Learned estimates of DFT results for possibly hypothetical materials (not simulated directly):

| Compound | Symmetry | Case | Method | Remark | Result |
|---|---|---|---|---|---|
| C₁₂H₃₀N₈O₆Pt | P1̄ | - | ML-DFT (r2SCAN) | - | electron band mass 8 m_0 |
| AuPt | P4/mmm | - | ML-DFT (r2SCAN) | - | modulus of elasticity in shear 38 GPa |
| crystalline MoNi/a-SiO₂ | - | - | ML-DFT (r2SCAN) | a learned potential made the glass; this method failed a lab check | Φ_m,eff 4.4 eV |
| Hf2ReAl | Fm-3m | (100) surface | ML-DFT (r2SCAN) | - | WF 3.7 eV |
| Be2InPN4 | I-42m | - | ML-r²SCAN+rVV10 | - | formation energy -0.9 eV atom⁻¹ |
| As₂Ga₂Sb₆Y₁₅Zn | Cm | - | ML-DFT (r2SCAN) | - | formation energy -1.1 eV atom⁻¹ |
| Na(111)/ScPtSb(110) junction | - | - | ML-r²SCAN+rVV10 | this method failed a lab check | W_sep 1.1 J/m² |
| amorphous Hf58Sr15Al15Ti12 oxide | - | - | ML-r²SCAN+rVV10 | a learned potential made the glass | Young's modulus of elasticity 123 GPa |
| bilayer NiS | - | - | ML-r²SCAN+rVV10 | this method failed a lab check | work of separation W_sep 0.45 J/m² |
| AlInAs₂(100) [zincblende (110)]/Cs₂O(0001) heterostructure | - | - | ML-r²SCAN+rVV10 with HSE06 band edges | - | E_v(AlInAs₂) - E_v(Cs₂O) -0.7 eV |
| Ti2GaO4 | P4/n | - | ML-DFT (r2SCAN) | - | predicted band gap 0.0 eV |
| MnPt12Ge3 | P4/mmm | - | ML-DFT (r2SCAN) | - | formation energy -0.3 eV atom⁻¹ |
| amorphous H₄₅N₃₂B₁₇C₆ (mass density 1.651 g cm⁻³) | - | - | ML-r²SCAN+rVV10 | a learned potential made the glass | Young's modulus of elasticity 66 GPa |
| As₂BRb₃ | Immm | vacancy on the B sublattice (VB) | ML-r²SCAN+rVV10 with HSE06 band edges | further charges may be stable | (+1/0) thermodynamic transition level above the valence band edge 0.5 eV |
| CsNaO | Pnma | at 300 K | ML-DFT (r2SCAN) | - | monoisotopic lattice thermal conductivity 1.2 W m⁻¹ K⁻¹ |
| amorphous (Bi₂O₃)₀.₅₅(Ta₂O₅)₀.₄₅ | - | - | ML-DFT (r2SCAN) | a learned potential made the glass | DC dielectric constant 26 |
| Fe₂₄N₁₁ | P3̄m1 | neutral vacancy on the N sublattice (VN), μ_N at the N-rich limit | ML-r²SCAN+rVV10 | - | energy of formation 0.3 eV |
| F-43m GaAs(100) on Fm-3m LiI(100) | - | - | ML-r²SCAN+rVV10 with HSE06 band edges | - | E_v(GaAs) - E_v(LiI) 1.8 eV |
| Ca₆Mo₃O₂₂U₃Zn₂ | Cmc2₁ | - | ML-r²SCAN+U+rVV10 | - | electron band mass 10 m_0 |
| Fe₂O₅Re(101) | I4/m | - | ML-DFT (r2SCAN) | - | ionization energy 5.1 eV |
| Mn2In4Ge5O18 | Cccm | at 300 K | ML-r²SCAN+U | - | monoisotopic lattice thermal conductivity 4 W m⁻¹ K⁻¹ |
| Br₆Cs₂Te(110) | Fm3̄m | from the bulk band edges | ML-hybrid DFT (HSE06) | - | ionization energy 6.8 eV |
| Ti6Hg6C5 | P-3m1 | (0001) surface | ML-DFT (r2SCAN) | - | WF 4.4 eV |
| amorphous SiO₂/HfO₂ with a mixed-oxide dipole layer (75% Ac, 25% Rb) | - | - | ML-DFT (r2SCAN) | a learned potential made the glass; this method failed a lab check; the HfO2 is largely crystalline | change in threshold voltage -0.96 V |